Output of a DFT surrogate for possibly hypothetical materials (not calculations)

With ML-r²SCAN, we obtain for orthorhombic Mg3 Ru1 Y1 in Pnma, orthorhombic a heat of formation of -0.14 eV/atom.
Calculations on trigonal Fe1 O21 Sb4 Y3 Zr3 in P312, trigonal with ML-r2SCAN+U yield an effective hole mass of 18.0 m_e.
With ML-r²SCAN, we obtain for tetragonal Ge1 O8 Zr3(211) surface in P4_122, tetragonal a specific surface energy of 1.38 J m-2.
Calculations on melt-quenched amorphous aluminum tin lanthanum oxide (Al0.77Sn0.16La0.07O1.58) with ML-r2SCAN+rVV10 (remark: a learned potential made the glass) yield a Young's modulus E of 147 GPa.
With ML-r2SCAN with HSE06 band edges, we obtain for Sb on Si's site in Si3N4 in P63/m (in the growth that favours it most) (remark: further charges may be stable) an energy of defect formation with the Fermi level at the gap centre of 4.75 eV.
With ML-r2SCAN+rVV10, we obtain for melt-quenched amorphous S-Sb (39 at.% Sb, balance S) (remark: a learned potential made the glass) a formation energy of -0.20 eV/atom.
Calculations on MgSe/Si0.6875Ge0.1875Sn0.125 on GaAs(110) with ML-HSE06 + spin-orbit coupling (remark: this method failed a lab check) yield a conduction-band offset (Si0.6875Ge0.1875Sn0.125 minus MgSe) of -0.48 eV.
Calculations on melt-quenched amorphous strontium silicon zirconium oxide (Si/(Sr+Si+Zr) = 0.36, Zr/(Sr+Si+Zr) = 0.19) with ML-r2SCAN+rVV10 (remark: a learned potential made the glass) yield a mass per unit volume of 3.99 g/cm³.